Approximate values: calculated results with some random noise added.

Question: For the cubic GaN(110)/orthorhombic YF3(010) interface, what is the work of separation W_sep in approximate r²SCAN+rVV10? Answer: about 1.5 J/m2.
This section concerns Ca(001) on VB(111) (CrB structure), whose work of separation W_sep in approximate r²SCAN+rVV10 is about 2.40 J/m2.
If you need the work of separation W_sep for the orthorhombic Ca2SiO4(100)/cubic GeTe(110) interface, approximate r²SCAN+rVV10 gives about 0.5 J/m2.
The approximate r²SCAN+rVV10 number for the work of separation W_sep of the cubic TaN(100)/β-Zr2N2S(0001) interface (remark: this method failed a lab check: work of separation) is about 2.48 J/m2.
According to approximate r²SCAN+rVV10, the work of separation W_sep for Fm-3m Yb(111) on Fm-3m CaF2(111) (remark: this method failed a lab check: work of separation) equals about 1.07 J/m2.
Within approximate r²SCAN+rVV10, the work of separation W_sep for the cubic LaRh2(111)/rhombohedral Al2O3(0001) interface (remark: this method failed a lab check: work of separation) comes to about 2.1 J/m2.
With approximate r²SCAN+rVV10, the work of separation W_sep for Pt(001) on ZrO2(−111) (baddeleyite structure) (remark: this method failed a lab check: a work of adhesion's change between two substrates) is about 1.27 J/m2.
Going by approximate r²SCAN+rVV10, the work of separation W_sep for the AlB2-type YSi2(10-10)/monoclinic As2Se3(010) interface (remark: this method failed a lab check: work of separation) should be 0.40 J/m2.
Our approximate r²SCAN+rVV10 estimate of the work of separation W_sep for I41md NbAs(001) on Pnma Ni2Si(001) is 4.04 J/m2.
This section concerns Pmn21 Cu2MgSiS4(110) on Pm-3m KHgF3(100), whose work of separation W_sep in approximate r²SCAN+rVV10 is 0.78 J/m2.
For the trigonal TiSe2(0001)/rhombohedral LaSb5O12(10-11) interface (remark: this method failed a lab check: work of separation), the work of separation W_sep expected from approximate r²SCAN+rVV10 is about 0.27 J/m2.
In this work, the work of separation W_sep for the cubic YPt3(110)/ferroelectric orthorhombic ZrO2(110) interface (remark: this method failed a lab check: work of separation) at the approximate r²SCAN+rVV10 level is 2.25 J/m2.
The work of separation W_sep for the tetragonal Nb4N5(001)/cubic K2PtCl6(100) interface (remark: this method failed a lab check: work of separation), according to approximate r²SCAN+rVV10, is about 0.92 J/m2.
As for the hexagonal WC(10-10)/D03 Fe3Al(100) interface, the work of separation W_sep with approximate r²SCAN+rVV10 comes out at 6.0 J/m2.
The predicted work of separation W_sep for the monoclinic BiO2(100)/4H SiC(11-20) interface, using approximate r²SCAN+rVV10, is 1.51 J/m2.
